Machine-learning estimates, not calculations

formula & method & remark & result \\
\hline
film of tetragonal Ta3B2(110) on PbFCl-type BaHCl(101) & ML-r2SCAN+rVV10 & this method failed a lab check: work of separation & separation work 1.47 J/m^2 \\
film of MoSi2-type TaNi2(001) on orthorhombic ZrSi(111) & ML-r2SCAN+rVV10 & - & separation work 3.96 J/m^2 \\
film of monoclinic BaBiO3(111) on cubic InP(100) & ML-r2SCAN+rVV10 & - & separation work 1.8 J/m^2 \\
I-4 InPS4(100) on Pnma PbCl2(101) & ML-r2SCAN+rVV10 & - & separation work 0.39 J/m^2 \\
film of hexagonal NbAu2(10-11) on α-Pt2Si(112) & ML-r2SCAN+rVV10 & - & separation work 3.13 J/m^2 \\
film of L12 HfIr3(111) on hexagonal Ti(10-11) & ML-r2SCAN+rVV10 & - & separation work 5.51 J/m^2 \\
film of orthorhombic RuB2(110) on hexagonal LaSeF(10-14) & ML-r2SCAN+rVV10 & this method failed a lab check: work of separation & separation work 1.26 J/m^2 \\
film of trigonal HfS2(0001) on cubic Li2AgSb(110) & ML-r2SCAN+rVV10 & - & separation work 0.62 J/m^2 \\
TiN(001) in contact with B2O3(01−11) & ML-r2SCAN+rVV10 & this method failed a lab check: a work of adhesion's change between two substrates & ideal work of separation (W_sep) 0.83 J/m^2 \\
P63/mmc Ti2AlN(0001) on R-3c InF3(0001) & ML-r2SCAN+rVV10 & this method failed a lab check: work of separation & separation work 4.77 J/m^2 \\
film of hexagonal NiSb(0001) on orthorhombic Ag3Sn(100) & ML-r2SCAN+rVV10 & - & separation work 2.34 J/m^2 \\
film of trigonal MgCl2(0001) on monoclinic HgCdO2(100) & ML-r2SCAN+rVV10 & - & separation work 0.31 J/m^2 \\
I4/mmm TiAl3(001) on Im-3m Ta(100) & ML-r2SCAN+rVV10 & - & separation work 3.76 J/m^2 \\
film of tetragonal MgH2(100) on TiO2(110) [P4_2/mnm] & ML-r2SCAN+rVV10 & - & separation work 1.09 J/m^2 \\
C2/m Pt3Si(110) on P63/mmc Na3Sb(10-10) & ML-r2SCAN+rVV10 & this method failed a lab check: work of separation & separation work 1.36 J/m^2 \\
film of rhombohedral Ti2O3(0001) on C49 ZrSi2(010) & ML-r2SCAN+rVV10 & - & separation work 2.54 J/m^2 \\